Surrogate-model predictions

According to estimated HSE06, the V_N defect as a nearest neighbour of Ag substituting for Ga in wurtzite GaN (space group P63mc) (remark: shallow levels aren't counted) has a position of the 0/-1 level above the VBM of 1.41 eV.
According to estimated HSE06, the Si-on-Zr substitution with one Ni atom in an interstitial position as its nearest neighbour in monoclinic ZrO2 has a binding energy (positive if they attract) (between neutral defects) of 1.22 eV.
According to ML-predicted HSE06, the Co_i defect in the first coordination shell of a single F atom replacing N in h-BN has a binding energy of the complex formed via F_N(0) + Co_i(0) → F_N–Co_i(0) of 2.78 eV.
At the ML-HSE06 level, the N_P-Sc_Ga complex in zinc-blende GaP shows a binding energy (positive if they attract) (Fermi level at mid-gap) of 0.47 eV.
At the estimated HSE06 level, the Y_Si substitutional defect as a nearest neighbour of substitutional P on the Si site in beta-Si3N4 shows a binding energy evaluated at the valence band's top of 0.43 eV.
According to surrogate r2SCAN, the Ti interstitial, q = +4 in ZnO (space group P63mc) (wurtzite) has an activation energy for migration of 1.42 eV.
At the ML-r2SCAN level, Ta_int(+5) in AlN (space group P63mc) (wurtzite) shows a kinetic barrier to long-range diffusion of 2.14 eV.
At the ML-HSE06 level, the Y_Ca-Cu_i complex in alpha-CaF2 (remark: shallow levels aren't counted) shows a transition level for +3/+2 relative to the VBM of 2.8 eV.
According to estimated r2SCAN, the interstitial Sr atom, q = +2 in SiO2 (α-quartz) has a migration barrier of 0.4 eV.
At the ML-estimated HSE06 level, Si on Hf's site next to interstitial Li in monoclinic HfO2 shows a binding energy, neutral complex from neutral partners of 1.8 eV.
According to ML-estimated HSE06, Cu at an interstitial site and one Zn atom in place of a host Si atom on neighbouring sites in 4H-SiC (remark: shallow levels aren't counted) has a 0/-1 level below the conduction band minimum of 2.57 eV.
According to surrogate HSE06, Ag substituting for W next to a C atom at an interstitial site in bulk 2H-WS2 (remark: shallow levels aren't counted) has a (+1/0) level measured from the valence band maximum of 0.19 eV.
At the estimated HSE06 level, La replacing a Zr atom paired with Ti in place of one Zr atom in HfZrO4 (space group Pc) (an ordered alloy) (remark: shallow levels aren't counted) shows a thermodynamic charge transition level (+2/+1) from the valence band of 0.42 eV.
According to ML-estimated HSE06, the nearest-neighbour pair of interstitial K and an extra H atom between lattice sites in diamond (C) has an association energy for H_i(+1) + K_i(+1) → H_i–K_i(+2) of -0.56 eV.
According to ML-predicted r2SCAN, H on interstitial sites carrying total charge +1 in bixbyite In2O3 has a long-range migration barrier of 0.96 eV.
According to surrogate HSE06, a complex of magnesium replacing a germanium atom and zinc substituting for germanium in diamond-cubic Ge has a binding energy (positive if they attract) (Mg_Ge(-2) + Zn_Ge(-2) + h⁺ → Mg_Ge–Zn_Ge(-3)) of -0.75 eV.